Machine-learning estimates

With ML-HSE06+SOC, we obtain for an InAs1−xPx (x = 0.4375)/Zn0.5625Cd0.4375Se0.9375Te0.0625 heterostructure (substrate: InAs(001)) (remark: this method failed a lab check) a hole barrier from the first layer into the second of 0.43 eV.

Calculations on an AlAs1−xSbx (x = 0.25)/InxAl1−xAs (x = 0.375) heterostructure (substrate: GaSb(001)) with ML-HSE06+SOC (remark: this method failed a lab check) yield a hole barrier from the first layer into the second of 0.09 eV.

With ML-HSE06+SOC, we obtain for Al0.125Ga0.875As0.375P0.625/Al0.3125Ga0.6875As0.5625P0.4375 on InP(001) (remark: this method failed a lab check) a hole barrier from the first layer into the second of 0.07 eV.

With ML-HSE06+SOC, we obtain for an Al0.5625Ga0.4375As0.5625P0.4375/InxAl1−xAs (x = 0.3125) heterostructure (substrate: GaAs(001)) (remark: this method failed a lab check) a hole barrier from the first layer into the second of -0.21 eV.

With ML-HSE06+SOC, we obtain for a Zn0.8125Cd0.1875S0.1875Se0.8125/InxGa1−xP (x = 0.5) heterostructure (substrate: GaAs(001)) (remark: this method failed a lab check) a hole barrier from the first layer into the second of -0.43 eV.

Calculations on an AlxGa1−xN (x = 0.875)/InxAl1−xN (x = 0.0625) heterostructure (substrate: GaN(0001)) with ML-HSE06+SOC (remark: this method failed a lab check) yield a hole barrier from the first layer into the second of 0.06 eV.

Calculations on an In0.75Al0.25P0.8125Sb0.1875/InAs1−xPx (x = 0.75) heterostructure (substrate: GaAs0.5Sb0.5(001)) with ML-HSE06+SOC (remark: this method failed a lab check) yield a hole barrier from the first layer into the second of 0.14 eV.

Calculations on Si0.21875Ge0.78125/Si0.0625Ge0.9375 on Ge(001) with ML-HSE06+SOC (remark: this method failed a lab check) yield a hole barrier from the first layer into the second of -0.10 eV.

With ML-HSE06+SOC, we obtain for a GaAs0.375P0.5Sb0.125/MgS1−xTex (x = 0.375) heterostructure (substrate: GaAs(001)) (remark: this method failed a lab check) a hole barrier from the first layer into the second of 0.77 eV.

Calculations on an AlxGa1−xAs (x = 0.375)/AlAs1−xSbx (x = 0.875) heterostructure (substrate: InAs(001)) with ML-HSE06+SOC (remark: this method failed a lab check) yield a hole barrier from the first layer into the second of 0.00 eV.

Calculations on an InxGa1−xAs (x = 0.3125)/GaAs1−xPx (x = 0.5625) heterostructure (substrate: GaAs(001)) with ML-HSE06+SOC (remark: this method failed a lab check) yield a hole barrier from the first layer into the second of 0.29 eV.

Calculations on an InxGa1−xAs (x = 0.5625)/InxGa1−xP (x = 0.8125) heterostructure (substrate: GaAs(001)) with ML-HSE06+SOC (remark: this method failed a lab check) yield a hole barrier from the first layer into the second of 0.56 eV.

With ML-HSE06+SOC, we obtain for a Zn0.5Cd0.0625Mg0.4375S0.25Se0.75/ZnxCd1−xS (x = 0.4375) heterostructure (substrate: Ge(110)) (remark: this method failed a lab check) a hole barrier from the first layer into the second of 0.21 eV.

Calculations on a CdTe/GaAs1−xPx (x = 0.625) heterostructure (substrate: GaAs(110)) with ML-HSE06+SOC (remark: this method failed a lab check) yield a hole barrier from the first layer into the second of 0.77 eV.

With ML-HSE06+SOC, we obtain for an InxAl1−xP (x = 0.75)/Al0.1875Ga0.8125As0.5P0.5 heterostructure (substrate: GaAs(001)) (remark: this method failed a lab check) a hole barrier from the first layer into the second of -0.26 eV.

With ML-HSE06+SOC, we obtain for GaSb/Al0.3125Ga0.6875As0.8125Sb0.1875 on AlSb(001) (remark: this method failed a lab check) a hole barrier from the first layer into the second of 0.26 eV.